Formula  Space group  Case  Method  Remark  Result
TiZrBa5O14  R-3, no. 148  -  ML-DFT (r2SCAN)  -  predicted band-gap energy 2.8 eV
C4H6EuN3O7  P3221  -  ML-DFT (r2SCAN)  -  electron effective mass m* 33 m₀
RuSe2  Pnnm, no. 58  -  ML-DFT (r2SCAN)  -  hole effective mass mp* 0.7 m₀
Ga4SbTe3  I4/mmm, no. 139  -  ML-DFT (r2SCAN)  -  incompressibility 57 GPa
NiMgF6  R-3m, no. 166  -  ML-r2SCAN+U+rVV10 and HSE06  -  total (electronic + ionic) dielectric constant 5.2
V2TcC  P63/mmc  (10-10) surface  ML-DFT (r2SCAN)  -  work function 4.5 eV
Sc2TiGe3  Pnma  (010) surface  ML-DFT (r2SCAN)  -  work function 4.0 eV
AlCu4  I4/m, no. 87  -  ML-DFT (r2SCAN)  -  shear modulus 47 GPa
Al2HgCu2Te5  C2221, no. 20  H_{i} defect  an ML model of the study of a defect (r2SCAN+rVV10, against HSE06's band edges)  further charges may be stable  ΔEf of the defect at midgap under optimal growth conditions for its formation 1.5 eV
Ce4N3F  Cmmm, no. 65  -  ML-DFT (r2SCAN)  -  predicted band-gap energy 0.0 eV
Ni3Ca4O10  Pbca, no. 61  Cl_{O} defect  ML-hybrid DFT (HSE06)  further charges may be stable  (0/+1) level relative to the valence band maximum 1.2 eV
GdRuO3  Cmcm  (041) surface, from the bulk band edges  ML-r2SCAN+U  -  ionization energy 4.5 eV
V4Cu3O12  Cm, no. 8  (112) surface  ML-DFT (r2SCAN)  -  E_surf 0.5 J/m2
Ag(111) on SnO2(110) (rutile structure)  -  -  ML-r2SCAN+rVV10  this method failed a lab check  work of separation 1.3 J/m2
SrPb2Sn3O6  C2/m  -  ML-r2SCAN+rVV10  -  predicted band-gap energy 0.7 eV
Dy7Y21InCu3Te12I36  R-3m  -  ML-r2SCAN+rVV10  4f levels left out  predicted band-gap energy 0.0 eV